Machine-learning estimates, not calculations

hexagonal Ti5Si3 (10-10) on top of hexagonal Pt2Ge (10-10) / ML-estimated r2SCAN+rVV10 / work of separation 4.7 J/m²
P63mc MoN(10-11) on Cmce LaOS(110) / ML-estimated r2SCAN+rVV10 (remark: this method failed a lab check: work of separation) / work of separation 2 J/m²
tetragonal BaTe3 (001) on top of cubic BeTe (100) / ML-estimated r2SCAN+rVV10 / work of separation 1.1 J/m²
cubic Al (111) on top of orthorhombic PbCl2 (001) / ML-estimated r2SCAN+rVV10 (remark: this method failed a lab check: work of separation) / work of separation 0.4 J/m²